ML estimates for known or invented materials (not simulated directly):

compound, symmetry, method, result
Th₃Si₂Mo₃P₄, Pm, ML-r2SCAN+rVV10, magnitude of the spin polarization at the Fermi level 2.4 %
LuZnNa₂F₇, P1, ML-DFT-HSE06, estimated E_g^SOC 7.24 eV